These calculated values have been blurred a little, so none is exact.

[approximate r2SCAN+rVV10 with HSE06 band edges] The conduction offset (film less substrate) for Ca₄Bi₂O(001) on a GeAsSe(001) substrate is 1.18 eV.
Question: For Si migration by the vacancy mechanism in ZnS (F-43m, zinc-blende, on Zn's site, paired with a vacancy of Zn, charge 0), what is the top of the highest hop in which the guest moves in approximate r²SCAN? Answer: about 2.26 eV.
For a system consisting of AgScO₂(0001) covered by VNi₃(101) (remark: this method failed a lab check: work of separation), the approximate r2SCAN+rVV10 work of separation is 3.76 J/m².
System: diffusion of interstitial Li in tetragonal SnO₂ (P4₂/mnm, rutile, 1+ charge state); functional: approximate r²SCAN; migration barrier (along [0 0 1]): 0.1 eV.
